Estimated by a model fitted to DFT

Crystal	Theory	Remark	Work of separation [J/m²]
Os(0001)/bismite-type Bi$_{2}$O$_{3}$(010) interface	surrogate r2SCAN+rVV10	this method failed a lab check: a work of adhesion's change between two substrates	1.12
D03 LaMg$_{3}$(110) deposited on rhombohedral CaCN$_{2}$(01-12)	surrogate r2SCAN+rVV10	this method failed a lab check: work of separation	0.75
Pm-3m NiAl(110) on Pm-3m VIr3(110)	surrogate r2SCAN+rVV10	-	4.25
cubic TbHg(110) deposited on B$_{27}$-TiB(001)	surrogate r2SCAN+rVV10	-	2.98